compound; method; valence offset (film less substrate) [eV]
cubic CdTe(110)/cubic SnTe(110) interface; ML-r²SCAN+rVV10 with HSE06 band edges; -1.0